Estimates for ideal, clean interfaces

Y₃Ge₅(001)/holmium arsenide (100) interface by ML-estimated r2SCAN+rVV10 → work of separation W_sep 1.24 J/m2
C2/m Ni3Sn4(20-1) on R-3m NaHoS2(10-11) by ML-estimated r2SCAN+rVV10 (remark: this method failed a lab check: work of separation) → work of separation W_sep 0.97 J/m2